In3AsP2 (Cc), O at the P position by ML-DFT-HSE06 (remark: further charges may be stable) → (+1/0) charge transition level above the VBM 1.02 eV
Ag2TiSiO5 (P4/nmm), O monovacancy by ML-r2SCAN with HSE06 band edges (remark: further charges may be stable) → (+1/0) charge transition level above the VBM 1.95 eV
Ge (Fd-3m), P on a lattice site by ML-r2SCAN with HSE06 band edges (remark: further charges may be stable) → (+1/0) charge transition level above the VBM 0.88 eV
half-Heusler TmNiBi, antisite Bi on the Tm sublattice by ML-r2SCAN+rVV10 with HSE06 band edges (remark: further charges may be stable; 4f levels left out) → (+1/0) charge transition level above the VBM 0.11 eV
Mo2SeS3 (P3m1), F on S's site by ML-DFT-HSE06 (remark: further charges may be stable) → (+1/0) charge transition level above the VBM 0.55 eV
BaAc2O4 (Fd-3m), O vacancy by ML-DD-RSH-CAM (remark: further charges may be stable) → (+1/0) charge transition level above the VBM 4.80 eV
Sr(OH)Br (C2/m), N at the O position by ML-r2SCAN+rVV10 with HSE06 band edges (remark: further charges may be stable) → (+1/0) charge transition level above the VBM 2.13 eV
MgCd2Te3 (P63mc), In on Cd's site by ML-DFT-HSE06 (remark: further charges may be stable) → (+1/0) charge transition level above the VBM 1.97 eV
Li7VSi7Te23 (C2/m), Si monovacancy by ML-DFT-HSE06 (remark: further charges may be stable) → (+1/0) charge transition level above the VBM 0.35 eV
antifluorite Mg2Si, Al at the Mg position by ML-r2SCAN with HSE06 band edges (remark: further charges may be stable) → (+1/0) charge transition level above the VBM 0.55 eV
SnO2 (Pbcn), S at the O position by ML-DFT-HSE06 (remark: further charges may be stable) → (+1/0) charge transition level above the VBM 1.44 eV
BaLa2Tm2O7 (P4_2/mnm), O monovacancy by ML-r2SCAN with HSE06 band edges (remark: further charges may be stable; 4f levels left out) → (+1/0) charge transition level above the VBM 4.19 eV
La6YTa3O18 (Ama2), native Ta interstitial by ML-DFT-HSE06 (remark: further charges may be stable) → (+1/0) charge transition level above the VBM 4.31 eV
Th2N3H (P3m1), N vacancy by ML-r2SCAN with HSE06 band edges (remark: further charges may be stable) → (+1/0) charge transition level above the VBM 2.36 eV
CdZn4Se5 (R3m), In on Cd's site by ML-DFT-HSE06 (remark: further charges may be stable) → (+1/0) charge transition level above the VBM 1.94 eV
CuZn2InS4 (I-42m), Eu at the Zn position by ML-DFT-HSE06 (remark: further charges may be stable) → (+1/0) charge transition level above the VBM 0.55 eV